Estimates for ideal, clean interfaces

NiS(10-11) [R3m] on a SnO2(101) [P4_2/mnm] substrate; ML-predicted r2SCAN+rVV10 (remark: this method failed a lab check: work of separation); interfacial work of separation: 1.29 J/m2
Pm-3m YB6(111) on P-3m1 MgBr2(0001); ML-predicted r2SCAN+rVV10 (remark: this method failed a lab check: work of separation); interfacial work of separation: 0.28 J/m2
Ni3Si(110) [Pm-3m] on a MoN(10-10) [P6_3mc] substrate; ML-predicted r2SCAN+rVV10; interfacial work of separation: 3.74 J/m2
Ru(0001) [P6_3/mmc] on a BiOCl(001) [P4/nmm] substrate; ML-predicted r2SCAN+rVV10 (remark: this method failed a lab check: work of separation); interfacial work of separation: 0.6 J/m2
Al(001) on a FeB-type TiB(101) substrate; ML-predicted r2SCAN+rVV10 (remark: this method has passed no lab check, and failed one on pairs that react); interfacial work of separation: 3.31 J/m2
I4/mmm Rb2HgO2(001) on F-43m ScNiSb(100); ML-predicted r2SCAN+rVV10; interfacial work of separation: 0.86 J/m2
Sr3SnO(110) [Pm-3m] on a CuInSe2(101) [I-42d] substrate; ML-predicted r2SCAN+rVV10 (remark: this method failed a lab check: work of separation); interfacial work of separation: 1.42 J/m2
Pnma BaCu2S2(100) on Fm-3m CaS(100); ML-predicted r2SCAN+rVV10; interfacial work of separation: 1.07 J/m2
P42/mnm MoO2(001) on P42/mnm TaO2(110); ML-predicted r2SCAN+rVV10; interfacial work of separation: 1.93 J/m2
LuMg(110) [Pm-3m] on a CsICl2(10-11) [R-3m] substrate; ML-predicted r2SCAN+rVV10 (remark: this method failed a lab check: work of separation); interfacial work of separation: 2.52 J/m2
Fm-3m GeTe(111) on P63/mmc MoS2(0001); ML-predicted r2SCAN+rVV10; interfacial work of separation: 0.32 J/m2
P4/mmm FeNi(001) on Pm-3m YAg(110); ML-predicted r2SCAN+rVV10; interfacial work of separation: 2.73 J/m2
P4/mbm Mo3B2(100) on I222 Ag2BaSnS4(001); ML-predicted r2SCAN+rVV10 (remark: this method failed a lab check: work of separation); interfacial work of separation: 2.34 J/m2
Sc(0001) on a Ca-terminated orthorhombic perovskite-type CaTiO3(010) substrate; ML-predicted r2SCAN+rVV10 (remark: this method failed a lab check: a work of adhesion's change between two substrates); interfacial work of separation: 1.77 J/m2
Nb3Sn(100) [Pm-3n] on a Pt2Si(100) [I4/mmm] substrate; ML-predicted r2SCAN+rVV10; interfacial work of separation: 3.81 J/m2
Sn(100) [I4_1/amd] on a CdSiAs2(101) [I-42d] substrate; ML-predicted r2SCAN+rVV10 (remark: this method failed a lab check: work of separation); interfacial work of separation: 0.49 J/m2
Hf5Si3(0001) [P6_3/mcm] on an AgScSe2(10-10) [P-3m1] substrate; ML-predicted r2SCAN+rVV10 (remark: this method failed a lab check: work of separation); interfacial work of separation: 2.38 J/m2
Zr(0001) [P6_3/mmc] on a Hf2Ge(112) [I4/mcm] substrate; ML-predicted r2SCAN+rVV10; interfacial work of separation: 4.12 J/m2
Fm-3m Ag(110) on P-4m2 AlInAs2(112) [zincblende (110)]; ML-predicted r2SCAN+rVV10 (remark: this method failed a lab check: work of separation); interfacial work of separation: 1.2 J/m2
Ni(001) on an anti-anatase-type Mo2N(001) substrate; ML-predicted r2SCAN+rVV10 (remark: this method has passed no lab check, and failed one on pairs that react); interfacial work of separation: 4.01 J/m2
Cr3Si(110) [Pm-3n] on a HfB2(10-11) [P6/mmm] substrate; ML-predicted r2SCAN+rVV10; interfacial work of separation: 4.98 J/m2
ZrSe3(001) [P2_1/m] on an AlSb(110) [F-43m] substrate; ML-predicted r2SCAN+rVV10; interfacial work of separation: 0.26 J/m2
P63/mmc VP(10-10) on Fm-3m ErAs(100); ML-predicted r2SCAN+rVV10; interfacial work of separation: 1.22 J/m2
Nb(110) on a wurtzite-type GaN(11−20) substrate; ML-predicted r2SCAN+rVV10 (remark: this method failed its lab check); interfacial work of separation: 3.01 J/m2